Values estimated by a neural network for known or invented materials

Ca2MnO4 (Cmc21), (130) surface, from the bulk band edges by ML-DFT-r2SCAN -> IP 4.69 eV
Mo4O (R-3m), (10-17) surface by ML-DFT-r2SCAN -> surface formation energy 2.25 J/m^2
a-TiZrOx (Ti:Zr = 79:21) by ML-r2SCAN+rVV10 (remark: a learned potential made the glass) -> ΔEf -3.38 eV per atom
TaNiSi2 (P21/m), (011) surface by an ML model of the study of adsorption in HSE06 (starting from r2SCAN's structures) -> HSE06 adsorption energy of H -0.66 eV
Ca1 N2 Zr2 (R-3m), (0001) face by ML-DFT-r2SCAN -> surface formation energy 1.19 J/m^2
B1 Na3 P2 (P21/c), P-on-B antisite defect, at the chemical potential limit most favorable to the defect by ML-r2SCAN with HSE06 band edges (remark: further charges may be stable) -> formation energy with the Fermi level at midgap 1.01 eV
amorphous silicon yttrium lanthanum oxynitride (Si0.57Y0.27La0.16O1.107N0.452) by ML-DFT-r2SCAN (remark: a learned potential made the glass) -> formation energy E_f -2.73 eV per atom
BaSr2O3 (P-3m1), Cl on O's site by ML-r2SCAN with HSE06 band edges (remark: further charges may be stable) -> donor level (0/1+) above Ev 4.13 eV
amorphous Zn64W20Ge16 oxide by ML-r2SCAN with HSE06's shift (remark: a learned potential made the glass; this method failed a lab check) -> predicted Tauc gap energy ET 3.86 eV
a-Se0.7Sb0.21Ge0.09 by ML-r2SCAN+D3 (remark: a learned potential made the glass) -> formation energy E_f -0.13 eV per atom
As1 B2 O6 P1 (R-3) by ML-r2SCAN+U -> hole effective mass mp* 2.27 mₑ
amorphous Co74B20Ni6 by ML-DFT-r2SCAN (remark: a learned potential made the glass) -> mass density (ρ) 8.41 g/cm3
C6 N9 Y1 (Cmcm), single C ↔ N site swap, charge: 0 by ML-DFT-r2SCAN -> close anti-site pair energy 2.01 eV
a-Hf0.63Zr0.22Sr0.15O1.85 by ML-r2SCAN+rVV10 (remark: a learned potential made the glass) -> mass density (ρ) 7.75 g/cm3
bilayer NbTe2Br2 by ML-r2SCAN+rVV10 (remark: this method failed a lab check) -> separation work 0.239 J/m^2
As1 Pt1 Sc2 (Cmcm), (111) face by ML-DFT-r2SCAN -> surface formation energy 1.04 J/m^2
RbHf6Cr4N9 (R3m) by ML-DFT-r2SCAN -> compression modulus 178 GPa
O6 Os1 Sr1 Ta1 (P312), (11-22) face, from the bulk band edges by ML-DFT-HSE06 -> IP 6.90 eV
ZrSiSe–1L-TiS3 interface by ML-r2SCAN+rVV10 -> unrelaxed interfacial cleavage energy 0.31 J/m^2
Be1 Cr1 La3 O7 (P63) by ML-r2SCAN and HSE06 -> static relative permittivity 20.4
Re (rhenium) (P63/mmc), Al at infinite dilution by ML-DFT-r2SCAN -> solution enthalpy referenced to the pure solute element -0.18 eV
orthorhombic NiSb2 (010) on cubic TiPtGe (110) by ML-r2SCAN+rVV10 with HSE06 band edges (remark: this method failed a lab check) -> n-type Schottky barrier height 0.97 eV
amorphous Si22Sb15Te63 by an ML model of a learned potential -> mass density (ρ) 4.81 g/cm3
Ag2BeGeTe4 (I-4), Be and Ge on each other's sites, charge: 0 by ML-r2SCAN+rVV10 -> close anti-site pair energy 0.69 eV
largely disordered Ca3Bi/a-Al2O3 interface by ML-DFT-r2SCAN (remark: a learned potential made the glass; this method failed a lab check) -> effective gate work function φm,eff 3.11 eV
Hf1 Si4 (Cmcm), (010) face by ML-DFT-r2SCAN -> workfunction 4.57 eV
Zn (0001)–1L-Bi2Te3 interface by ML-r2SCAN+rVV10 with HSE06 band edges (remark: this method failed a lab check) -> n-type Schottky barrier height -0.67 eV
SnZr/a-Al2O3 interface by ML-DFT-r2SCAN (remark: a learned potential made the glass) -> work of separation with slabs frozen at the interface geometry 1.02 J/m^2
Cu1 Ga3 Mo12 Sc2 Si3 (Pmma) by ML-DFT-r2SCAN -> E_form -0.29 eV per atom
Zr (0001)–1L-WSSe (S side down) interface by ML-r2SCAN+rVV10 -> unrelaxed interfacial cleavage energy 2.68 J/m^2
cubic BaF2 (111)/rhombohedral RbSmO2 (0001) stack by ML-r2SCAN+rVV10 with HSE06 band edges (remark: 4f levels left out) -> valence band offset (BaF2 relative to RbSmO2) -6.44 eV
Ag1 Ba2 Cu1 (R3m) by ML-r2SCAN+rVV10 -> compression modulus 17.1 GPa